Machine-learning estimates, not calculations

1. zinc-blende GaP (#216), complex formed by a substitutional C impurity at the P site and a substitutional Mg impurity at the Ga site (C_P–Mg_Ga): ML-predicted HSE06 hybrid DFT binding energy of the complex for (C_P–Mg_Ga)[-1] from C_P[-1] + Mg_Ga[-1] + h⁺ (> 0 is attractive) 0.07 eV
2. beta-Si3N4 (P63/m), Ag on Si's site next to Mg on Si's site: ML-estimated HSE06 hybrid DFT binding energy of the complex for neutral pair from neutral constituents (> 0 is attractive) 1.19 eV
3. cubic In₂O₃, complex formed by a substitutional Sc impurity at the In site and an In-site vacancy (Sc_In–V_In): surrogate HSE06 hybrid DFT (remark: shallow levels aren't counted) (+2/+1) level relative to the valence band maximum 0.51 eV
4. monoclinic ZrO2 (P21/c), Cd on Zr's site next to In on Zr's site: estimated HSE06 hybrid DFT (remark: shallow levels aren't counted) (0/-1) level relative to the valence band maximum 0.87 eV
5. diamond cubic Si (#227), complex formed by a Mn interstitial and a Mn interstitial (Mnᵢ–Mnᵢ): ML-HSE06 hybrid DFT (remark: shallow levels aren't counted) (+2/+1) level relative to the valence band maximum 0.69 eV
6. bixbyite Y₂O₃ (#206), Srᵢ diffusion, 2+ charge state: estimated r2SCAN meta-GGA migration barrier 1.82 eV
7. rhombohedral AlLaO₃, complex formed by a substitutional Na impurity at the Al site and a substitutional Si impurity at the Al site (Na_Al–Si_Al): surrogate HSE06 hybrid DFT (remark: shallow levels aren't counted) (+3/+2) level's depth below the conduction band minimum 5.24 eV
8. zinc-blende BN (#216), Seᵢ diffusion, neutral charge state: ML-HSE06 hybrid DFT migration barrier 2.21 eV